| compound | symmetry | case | functional | remark | E_vac − E_CBM [eV] |
|---|---|---|---|---|---|
| Zn3(PO4)2 | P21/c | (011) surface, from the bulk band edges | ML-hybrid DFT (HSE06) | - | 3.45 |
| barium bromide(0001) slab | P3m1 | from the bulk band edges | ML-r2SCAN+rVV10 | - | 2.28 |
| Na₅EuTaP₄(010) slab | Cc | from the bulk band edges | ML-r2SCAN+rVV10 | - | 1.95 |
| KLiZrS₃(100) slab | P2₁/m | from the bulk band edges | ML-DFT (r2SCAN) | - | 2.36 |
| Sr₇CaZr₄W₁₄O₅₁(11-20) slab | P3 | from the bulk band edges | ML-hybrid DFT (HSE06) | - | 3.18 |
| TlFeTe₂(11-2) slab | C2/c | from the bulk band edges | ML-r2SCAN+rVV10 | - | 4.27 |
| AgGaOS(110) slab | I2₁2₁2₁ | from the bulk band edges | ML-DFT (r2SCAN) | - | 4.97 |
| lithium thiogermanate(102) slab | Pnma | from the bulk band edges | ML-hybrid DFT (HSE06) | - | 2.70 |
| Ba5Sb2O2 | Ima2 | (100) surface, from the bulk band edges | ML-hybrid DFT (HSE06) | - | 0.89 |
| NdGd₂VAs₂O₁₂(001) slab | I4₁/a | from the bulk band edges | ML-hybrid DFT (HSE06) | 4f levels left out | 3.78 |
| GaAl₃Te₆(10-1) slab | P1 | from the bulk band edges | ML-DFT (r2SCAN) | - | 4.08 |
| Ca₂VCu₂SbSe₄O₂(10-1) slab | P2₁/m | from the bulk band edges | ML-hybrid DFT (HSE06) | - | 3.65 |
| lutetium niobate(10-1) slab | P2/c | from the bulk band edges | ML-hybrid DFT (HSE06) | - | 3.12 |
| NaSi₂P₃(010) slab | Cc | from the bulk band edges | ML-r2SCAN+rVV10 | - | 3.60 |
| ZnAs2 | I4122 | (110) surface, from the bulk band edges | ML-hybrid DFT (HSE06) | - | 3.94 |
| HfSe₂S(001) slab | P2₁/m | from the bulk band edges | ML-hybrid DFT (HSE06) | - | 4.88 |